Estimated by a model fitted to DFT

Calculations on Ni on Hf's site next to P on O's site in polar orthorhombic HfO2 with surrogate HSE06 (remark: shallow levels aren't counted) yield an energy of the -3/-4 transition above the valence band top of 5.29 eV.